ML estimates (not first-principles results):

ML-DFT-r2SCAN gives a-ZrO2 with a Ga3La metal gate, interfacial oxygen 4.5 nm⁻² (remark: a learned potential made the glass; this method failed a lab check) an effective gate work function φm,eff of 3.78 eV.
ML-DFT-r2SCAN gives Sc2Ni9Sb (space group P4/mmm) a ħω_p of 2.35 eV.
ML-r2SCAN+rVV10 gives a Fe(110)/WO3(−101) stack (remark: this method failed a lab check) a work of separation of 1.38 J/m2.
ML-DFT-HSE06 predicts that LuInOSe2 (space group Aem2) has an electronic dielectric constant of 6.48.
ML-DFT-r2SCAN predicts that a dilute Zn solute in Al (space group Fm-3m) has a solution energy relative to the elemental solute of 0.18 eV.
ML-DFT-HSE06 gives MnGe3O8 (space group Cmc21) an estimated bandgap energy of 3.04 eV.
ML-DFT-r2SCAN predicts that the (010) surface of Ba3Sn3Bi4 (space group P2/m) has a surface energy σ of 0.37 J/m2.
ML-BEEF-vdW, on RPBE's structures gives the (100) surface of KNpO3 (space group Pm-3m) an adsorption energy ΔE_H calculated with the BEEF-vdW functional of -0.15 eV.
ML-r2SCAN+rVV10 gives Tl6Y2HfSn2Te13 (space group P-1) a shear modulus μ of 14.5 GPa.
ML-r2SCAN+U gives BaMo4O9 (space group F-43m) a shear modulus μ of 63 GPa.
ML-DFT-HSE06 gives Na2NiBr4 (space group Cmmm) an estimated bandgap energy of 3.74 eV.
ML-DFT-r2SCAN predicts that K4Ca2Gd2ZnO8 (space group Cmcm) has an estimated bandgap energy of 3.28 eV.
ML-DFT-r2SCAN predicts that Pd7ZnSe2 (space group I4/mmm) has a formation energy from the elements of -0.27 eV atom⁻¹.
an ML model of a dielectric-dependent hybrid+SOC predicts that Ba0.5Pb0.5TiO3/KTaO3 on K0.5Na0.5TaO3(001) (remark: this method failed a lab check) has an electron barrier from Ba0.5Pb0.5TiO3 into KTaO3 of 0.23 eV.
ML-r2SCAN+rVV10 predicts that Fm-3m SrF2(111) on Pm-3m CsBr(100) (remark: this method failed a lab check) has a work of separation of 0.28 J/m2.
ML-DFT-r2SCAN predicts that the (0001) surface of YSeH (space group P63cm) has a surface energy σ of 0.88 J/m2.